Surrogate-model predictions

P63/mmc Re(0001) grown on Pm-3m YbIn(111) by estimated r²SCAN+rVV10 => interfacial work of separation 2.88 J/m2
I4/mcm Hf2Ge(211) grown on Fm-3m LaS(100) by estimated r²SCAN+rVV10 => interfacial work of separation 1.54 J/m2
Im-3m W(110) grown on Fm-3m PtIn2(111) by estimated r²SCAN+rVV10 => interfacial work of separation 2.7 J/m2
C2/m HgCdO2(100) grown on I-42m Cu2CdSnTe4(101) by estimated r²SCAN+rVV10 => interfacial work of separation 0.68 J/m2
P63/mmc Ta3AlC2(0001) on Fm-3m SrO(100) by estimated r²SCAN+rVV10 (remark: this method failed a lab check: work of separation) => interfacial work of separation 1.14 J/m2
Pm-3m TbHg(110) on F-43m AlP(100) by estimated r²SCAN+rVV10 (remark: this method failed a lab check: work of separation) => interfacial work of separation 2.14 J/m2
P4/mmm CoPt(101) grown on Pnma PtSi(011) by estimated r²SCAN+rVV10 => interfacial work of separation 3.08 J/m2
P63/mmc Zr(10-11) grown on P63/mmc V2AlC(10-10) by estimated r²SCAN+rVV10 => interfacial work of separation 3.04 J/m2
I41md NbP(001) on Fm-3m CaF2(111) by estimated r²SCAN+rVV10 (remark: this method failed a lab check: work of separation) => interfacial work of separation 0.96 J/m2
Fm-3m Co(111) on F-43m ZnS(110) by estimated r²SCAN+rVV10 (remark: this method failed a lab check: work of separation) => interfacial work of separation 1.56 J/m2
Pnnm InS(010) grown on Pm-3m SrTiO3(110) by estimated r²SCAN+rVV10 => interfacial work of separation 0.82 J/m2
Pmmn Cu3Al(100) grown on R-3m PtTe(0001) by estimated r²SCAN+rVV10 => interfacial work of separation 1.26 J/m2
P63/mmc Tl(0001) grown on P-3m1 Sc2C(0001) by estimated r²SCAN+rVV10 => interfacial work of separation 1.96 J/m2
P63/mmc Cr2AlC(10-10) on P63/mmc AuSn(0001) by estimated r²SCAN+rVV10 => interfacial work of separation 1.85 J/m2
Fm-3m Ag(100) grown on C2/m CoGe(001) by estimated r²SCAN+rVV10 => interfacial work of separation 2.31 J/m2
Pm-3m NiAl(110) grown on Fd-3m LaRu2(110) by estimated r²SCAN+rVV10 => interfacial work of separation 3.1 J/m2
Fm-3m Ag(100) on I4/mcm Ba3TiS5(001) by estimated r²SCAN+rVV10 (remark: this method failed a lab check: work of separation) => interfacial work of separation 0.86 J/m2
P63/mcm Nb5N6(0001) grown on P-1 Ca2V2O7(001) by estimated r²SCAN+rVV10 (remark: this method failed a lab check: work of separation) => interfacial work of separation 2.26 J/m2
Pm-3n W(100) grown on Pnma Ni2Si(001) by estimated r²SCAN+rVV10 => interfacial work of separation 5.12 J/m2
P4/mbm Nb3B2(100) grown on Cmce KO(010) by estimated r²SCAN+rVV10 (remark: this method failed a lab check: work of separation) => interfacial work of separation 4.68 J/m2
Pd(001) bonded to LaPO4(001) by estimated r²SCAN+rVV10 (remark: this method failed a lab check: a work of adhesion's change between two substrates) => interfacial work of separation 0.94 J/m2
I41/amd Zr9S2(001) grown on F-43m Li2AgSb(100) by estimated r²SCAN+rVV10 (remark: this method failed a lab check: work of separation) => interfacial work of separation 2.42 J/m2
Fm-3m PbTe(111) on P63/mmc MoSe2(0001) by estimated r²SCAN+rVV10 => interfacial work of separation 0.28 J/m2
Im-3m Ta(100) grown on P63/mmc Hf(10-10) by estimated r²SCAN+rVV10 => interfacial work of separation 4.26 J/m2
P6/mmm TaB2(0001) on I4/mmm WSi2(001) by estimated r²SCAN+rVV10 => interfacial work of separation 4.78 J/m2
Cmcm ZrSi2(021) grown on P4/nmm LaOF(101) by estimated r²SCAN+rVV10 (remark: this method failed a lab check: work of separation) => interfacial work of separation 1.06 J/m2
R3m KNO3(11-20) grown on P42/nmc ZrO2(100) by estimated r²SCAN+rVV10 => interfacial work of separation 0.81 J/m2
P63/mmc Ti2GaN(0001) grown on Pnma Ni2Ge(001) by estimated r²SCAN+rVV10 => interfacial work of separation 5.01 J/m2
Cmcm CaAg(010) on Fm-3m Pd(111) by estimated r²SCAN+rVV10 => interfacial work of separation 2.97 J/m2
Fm-3m Ag(100) grown on P213 CoSi(110) by estimated r²SCAN+rVV10 => interfacial work of separation 2.21 J/m2
Pm-3n V3Si(110) grown on Fm-3m Ca(100) by estimated r²SCAN+rVV10 => interfacial work of separation 2.24 J/m2
I4/mcm Fe2B(211) grown on I41/amd Mo2N(101) by estimated r²SCAN+rVV10 => interfacial work of separation 4.87 J/m2